Estimates, from a fitted model

ML-estimated bulk modulus B [gigapascals]
C1 O4 Zn2, 101
Br2 Sc3, 45.7
Ag0.94Sb0.06, 97
Tm6ScAl4, 68
Zr3.5Hf1.5C4N, 230
H3 I1 N1 Rb1, 11.9
Eu10 Mn6 P13, 58
O7 Sr1 V1 Zn2, 76